Compound  Space group  Method  Log moment slope with log volume
trigonal Au₁₆Fe₅Zn₁₅Nb₄  #156  ML-r²SCAN  0.79